Crystal & Method & Remark & Result \\
\hline
a-Ge0.7Be0.3O1.35–4H-SiC interface & ML-r2SCAN with hybrid band edges & a learned potential made the glass; this method failed a lab check & CBO (Ge0.7Be0.3O1.35 relative to 4H-SiC) 0.12 eV \\
a-Hf0.6Be0.4O1.6–4H-SiC interface & ML-r2SCAN with hybrid band edges & a learned potential made the glass; this method failed a lab check & CBO (Hf0.6Be0.4O1.6 relative to 4H-SiC) 1.14 eV \\
a-Ca0.6Al0.4O1.2–Si3Ge interface & ML-r2SCAN with hybrid band edges & a learned potential made the glass; this method failed a lab check & CBO (Ca0.6Al0.4O1.2 relative to Si3Ge) 1.88 eV \\
a-Nd0.9In0.1O1.5–GaAs interface & ML-r2SCAN with hybrid band edges & a learned potential made the glass; this method failed a lab check; 4f levels left out & CBO (Nd0.9In0.1O1.5 relative to GaAs) 1.39 eV \\
a-Ge0.6Mg0.4O1.37N0.15–4H-SiC interface & ML-r2SCAN with hybrid band edges & a learned potential made the glass; this method failed a lab check & CBO (Ge0.6Mg0.4O1.37N0.15 relative to 4H-SiC) -0.11 eV \\
a-Zn0.9Ti0.1O1.1–GaN interface & ML-r2SCAN with hybrid band edges & a learned potential made the glass; this method failed a lab check & CBO (Zn0.9Ti0.1O1.1 relative to GaN) -0.38 eV \\
amorphous Ca0.6Sr0.4O1 on Ge & ML-r2SCAN with hybrid band edges & a learned potential made the glass; this method failed a lab check & CBO (Ca0.6Sr0.4O1 relative to Ge) 1.92 eV \\
a-P0.8Y0.2O2.3–Si3Ge interface & ML-r2SCAN with hybrid band edges & a learned potential made the glass; this method failed a lab check & CBO (P0.8Y0.2O2.3 relative to Si3Ge) 3.93 eV \\